Values estimated by a neural network:

formula; space group; case; functional; remark; result
In₀.₀₆₂₅Al₀.₉₃₇₅As–Zn₀.₆₂₅Cd₀.₃₇₅S₀.₃₇₅Se₀.₆₂₅ heterointerface, (001) orientation, at the in-plane lattice constant of Si₀.₂₅Ge₀.₇₅; -; -; ML-HSE06 with spin–orbit coupling; this method failed a lab check; electron barrier from the first layer into the second -0.48 eV
SbO₅V(001) surface; P2₁2₁2₁; from the bulk band edges; ML-HSE; -; ionization potential 10.30 eV
CaH12RuPt2; P212121; Ca on H's site, in the growth that favours it most; ML-r²SCAN with HSE06 band edges; further charges may be stable; formation energy with Fermi level in mid gap 2.22 eV
platinum(110) on top of silicon triboride (010); -; -; ML-r²SCAN+rVV10 with HSE06 band edges; this method failed a lab check; electron barrier 1.05 eV